{"compound": "TiSb contact on Ge(111)", "method": "ML-r2SCAN with HSE06 band edges", "remark": "this method failed a lab check", "n-type Schottky barrier height [eV]": 0.49}
{"compound": "YAu contact on Si(001)", "method": "ML-r2SCAN with HSE06 band edges", "remark": "this method failed a lab check", "n-type Schottky barrier height [eV]": 0.11}
{"compound": "TaB2 on AlGaAs2(001)", "method": "ML-r2SCAN with HSE06 band edges", "remark": "this method failed a lab check", "n-type Schottky barrier height [eV]": 0.82}
{"compound": "Sc₃In contact on GaSb(001)", "method": "ML-r2SCAN with HSE06 band edges", "remark": "this method failed a lab check", "n-type Schottky barrier height [eV]": 0.16}
{"compound": "Nb3Pt on AlGaN2(0001)", "method": "ML-r2SCAN with HSE06 band edges", "remark": "this method failed a lab check", "n-type Schottky barrier height [eV]": 1.11}
{"compound": "Y₂In contact on AlN(101̄0)", "method": "ML-r2SCAN with HSE06 band edges", "remark": "this method failed a lab check", "n-type Schottky barrier height [eV]": 2.46}
{"compound": "Ti2Cu3 on BeTe(001)", "method": "ML-r2SCAN with HSE06 band edges", "remark": "this method failed a lab check", "n-type Schottky barrier height [eV]": 1.59}
{"compound": "Sc5Sn3 on SiGe(110)", "method": "ML-r2SCAN with HSE06 band edges", "remark": "this method failed a lab check", "n-type Schottky barrier height [eV]": 0.50}
{"compound": "La3In on AlN(10-10)", "method": "ML-r2SCAN with HSE06 band edges", "remark": "this method failed a lab check", "n-type Schottky barrier height [eV]": 2.49}
{"compound": "PdZn contact on ZnSe(001)", "method": "ML-r2SCAN with HSE06 band edges", "remark": "this method failed a lab check", "n-type Schottky barrier height [eV]": 1.09}
{"compound": "HfSi contact on c-BN(110)", "method": "ML-r2SCAN with HSE06 band edges", "remark": "this method failed a lab check", "n-type Schottky barrier height [eV]": 3.21}
{"compound": "MnCu₂Al contact on SiGe(001)", "method": "ML-r2SCAN with HSE06 band edges", "remark": "this method failed a lab check", "n-type Schottky barrier height [eV]": 0.60}